{"formula": "Ru2O5", "sg": "C2221, No. 20", "case": "migration of the oxygen vacancy, path: the easiest", "xc": "ML-r2SCAN on a learned potential's paths", "migration energy barrier [eV]": 1.01}
{"formula": "trigonal Hf2N2S(01-11) with a cubic YZn(100) overlayer", "xc": "ML-r2SCAN+rVV10 with HSE06 band edges", "remark": "this method failed a lab check", "n-type barrier height [eV]": 0.05}
{"formula": "Sr3Au3Sn", "sg": "C2/m", "xc": "ML-HSE06", "predicted E_gap [eV]": 0.00}
{"formula": "V3TaC", "sg": "Pnma, No. 62", "xc": "ML-PBEsol", "enthalpy of formation [eV per atom]": -0.36}
{"formula": "ScPd5Ga", "sg": "P4/mmm", "xc": "ML-r2SCAN", "rigidity modulus [GPa]": 55}
{"formula": "Ti3Al2Pb3Au2Se13", "sg": "C2/m", "xc": "ML-DD-r2SCANH with spin-orbit coupling", "predicted E_gap [eV]": 0.98}
{"formula": "Al2InMgAc", "sg": "I-4m2, No. 119", "xc": "ML-r2SCAN", "predicted E_gap [eV]": 0.00}
{"formula": "a-Ga0.8Si0.2O1.6/GaAs gate stack", "xc": "ML-r2SCAN with hybrid band edges", "remark": "a learned potential made the glass; this method failed a lab check", "ΔE_c (barrier for electrons) [eV]": 0.41}
{"formula": "Pt3Al3Zr10", "sg": "Fmm2, No. 42", "case": "(113) face", "xc": "ML-r2SCAN", "E_surf [J m⁻²]": 1.86}
{"formula": "Ta", "sg": "Im-3m", "case": "dilute Ge solute", "xc": "ML-r2SCAN", "solution energy relative to the elemental solute [eV]": -0.56}
{"formula": "tantalum-nitrogen glass (74 at.% Ta and 26 at.% N, 2.442 g/cm3)", "xc": "ML-r2SCAN+rVV10", "remark": "a learned potential made the glass", "elastic modulus (E) [GPa]": 243}
{"formula": "kesterite ZnAg2SiSe4", "case": "hydrogen interstitial, in the growth that favours it most", "xc": "ML-r2SCAN with HSE06 band edges", "remark": "further charges may be stable", "midgap formation energy [eV]": 1.62}
{"formula": "Ni3B contact on ZnTe(001)", "xc": "ML-r2SCAN", "interfacial energy σ [J m⁻²]": 1.37}
{"formula": "Sc10S19", "sg": "P42/n, No. 86", "xc": "ML-r2SCAN+rVV10", "predicted E_gap [eV]": 0.47}
{"formula": "junction between Ga0.875In0.125As and ZnSe, strained to GaAs (001)", "xc": "ML-HSE06 + SOC", "remark": "this method failed a lab check", "conduction band offset ΔE_c (positive if lower in In0.125Ga0.875As) [eV]": 0.26}
{"formula": "In15.5Sn11.2Zn8.5Hf3.5O61.2 glass", "xc": "ML-r2SCAN", "remark": "a learned potential made the glass", "total dielectric constant (electronic + ionic)": 15.9}
{"formula": "MgTi3V2Si2O16", "sg": "C2/m", "xc": "ML-HSE06", "predicted E_gap [eV]": 3.60}
{"formula": "AcLa4N5", "sg": "P3112, No. 151", "xc": "ML-r2SCAN", "predicted E_gap [eV]": 0.51}
{"formula": "amorphous SiO2/HfO2 with an oxide layer of U, at 3.6×10¹⁴ cations/cm²", "xc": "ML-r2SCAN", "remark": "a learned potential made the glass; this method failed a lab check; the HfO2 is largely crystalline", "change in threshold voltage [V]": -0.257}
{"formula": "RhAs on Si(111)", "xc": "ML-r2SCAN with HSE06 band edges", "remark": "this method failed a lab check", "n-type barrier height [eV]": 0.58}
{"formula": "double perovskite CaBa2TeO6", "case": "barium-site scandium", "xc": "ML-DD-RSH-CAM", "remark": "further charges may be stable", "donor level (+/0) above E_v [eV]": 5.19}
{"formula": "CoTa4As", "sg": "I422, No. 97", "xc": "ML-r2SCAN", "plasma frequency [eV]": 2.31}
{"formula": "SrAuP", "sg": "P213", "xc": "ML-r2SCAN+rVV10", "effective mass (holes) [m_0]": 0.69}
{"formula": "LiSrVO4 (lithium strontium vanadate)", "sg": "P31c, No. 159", "case": "(10-10) face", "xc": "ML-r2SCAN", "E_surf [J m⁻²]": 0.73}